Estimates, from a fitted model

Columns: ML-estimated highest zone-centre phonon frequency [cm⁻¹]; ML-estimated volume per atom [Å³]
KClF6 = 676 14.63
Rb2CaO2 (P-3m1, no. 164) = 371 21.1
La2MnZnO6 = 666 11.87
TaCoS3 = 416 17.69
Cs6AlSn3BiBr18 = 263 37.9